Crystal, Symmetry, Method, Transverse contraction ratio
Al3Fe2La6Sn, P2_1/m, ML-DFT (r2SCAN), 0.295
Bi2RhTi6, P-62m, ML-DFT (r2SCAN), 0.306
Co2La2Zn3, C2/m, ML-DFT (r2SCAN), 0.317
Rh7SnSi2, I4/mmm, ML-DFT (r2SCAN), 0.331
Cu4Ir3Si3, I4/mmm, ML-DFT (r2SCAN), 0.335
Ag3Ca2InSb4, P-4m2, ML-DFT (r2SCAN), 0.406
Ge8Pd3Ta, R-3m, ML-r2SCAN+rVV10, 0.359
LaAl2Zn3In2P7, Pmm2, ML-DFT (r2SCAN), 0.277
HfLi3Te4, P-43m, ML-r2SCAN+rVV10, 0.394
S2SrZn, Pnma, ML-r2SCAN+rVV10, 0.283
Ba14Nb8O48PbPt7Sr2, P2_1/m, ML-DFT (r2SCAN), 0.304
CoSr, P6_3/mmc, ML-r2SCAN+rVV10, 0.305
Be3H6I2O6Zn, C2/m, ML-r2SCAN+U, 0.261
CuH13N5O4Sr11, P-1, ML-r2SCAN+rVV10, 0.276
NiO6Sr2V, P-1, ML-r2SCAN+U, 0.310
MnS4Y2, Fd-3m, ML-DFT (r2SCAN), 0.328
As2Fe3O18TaZn6, P-3m1, ML-r2SCAN+U, 0.335
PtSc5Sr, P4/mmm, ML-DFT (r2SCAN), 0.283
GaIrRuV, F-43m, ML-DFT (r2SCAN), 0.324
MgPd4RhSc8Sr8, C2/m, ML-DFT (r2SCAN), 0.319
Ge3La2Rh5Zr5, P-62m, ML-DFT (r2SCAN), 0.347
CaGa20V2, Fd-3m, ML-DFT (r2SCAN), 0.246
BaSrZn2F8, I-4, ML-DFT (r2SCAN), 0.380
Au5CoCr2, Amm2, ML-DFT (r2SCAN), 0.366
InLa2O3(O2), Pmmn, ML-r2SCAN+U, 0.334
Ca11N10Ti2, Cm, ML-DFT (r2SCAN), 0.289
AuGa3Sr2, Pmm2, ML-DFT (r2SCAN), 0.265
FeMo4Si3, I4/mcm, ML-DFT (r2SCAN), 0.279
Hf3Pd2Si3, Cmcm, ML-DFT (r2SCAN), 0.286
Mn2PdRh9, P4/mmm, ML-DFT (r2SCAN), 0.283
diphosphorus trioxide, P1, ML-r2SCAN+U, 0.227
CaOsSi2, P2_1/m, ML-DFT (r2SCAN), 0.289